Throughout this document, values are a machine-learned model's estimates of what the named functional would produce, not calculations or measurements. Some random noise has been added.

The ML-HSE06 number for the binding energy (neutral pair relative to its separate neutral parts, positive if bound) of a complex of N at a site normally held by O and N on the O sublattice at nearest-neighbour separation in Sc2O3 is -0.2 eV.
The ML-HSE06 prediction for the binding energy (separated minus paired, all defects neutral) of a pair of adjacent defects in ZnTe comprising an extra Cr atom between lattice sites and an interstitial vanadium atom is 3.0 eV.
Based on ML-HSE06, the pair binding energy (energy of the isolated neutral defects minus that of the neutral pair) for N at an interstitial site next to Bi at a site normally held by C in 3C-SiC is estimated at about 1.8 eV.
The ML-HSE06 prediction for the pairing energy (isolated neutral defects minus neutral pair, positive if bound) of the Ag_i defect with Cd occupying one Zn site as its nearest neighbour in ZnS (F-43m) is 0.3 eV.
Question: For Cu at a site normally held by Mo adjacent to one Nb atom in place of a host Mo atom in bulk 2H-MoS2, what is the neutral-pair binding energy in ML-HSE06? Answer: 0.1 eV.
ML-HSE06 | S on the O sublattice and the Ti monovacancy side by side in rutile TiO2 | pairing energy (isolated neutral defects minus neutral pair, positive if bound) | 5.0 eV
Our ML-HSE06 estimate of the binding energy (cost of moving the two defects far apart, all species neutral) for Ta substituting for Sn and substitutional H on the O site on neighbouring sites in litharge-type SnO is 0.36 eV.
Result for the Ge_Te substitutional defect in the first coordination shell of an added Mn atom on top of the layer in monolayer MoTe2, ML-HSE06 level, neutral-state binding energy: 1.88 eV.
For the defect formed when an empty Cu lattice site captures the Fe interstitial in cuprite Cu2O, ML-HSE06 gives the binding energy (separated minus paired, all defects neutral) as 3.2 eV.
Within the ML-HSE06 approximation, the binding energy (separated minus paired, all defects neutral) for the product of the Al interstitial falling into the V_Cu defect in cuprite Cu2O takes the value 3.6 eV.
In this work, the binding energy (cost of moving the two defects far apart, all species neutral) for the C interstitial taken up by the V_O defect in rutile TiO2 at the ML-HSE06 level is 1.4 eV.
We report the ML-HSE06 pair stabilization energy (energy saved by combining two neutral defects into a neutral complex) for F on the O sublattice and N at a site normally held by O on neighbouring sites in rutile GeO2 as 2.9 eV.
Estimated binding energy (separated minus paired, all defects neutral) for rutile TiO2 containing the V_O defect and one Mo atom in place of a host Ti atom as nearest neighbours (ML-HSE06): 1.0 eV.
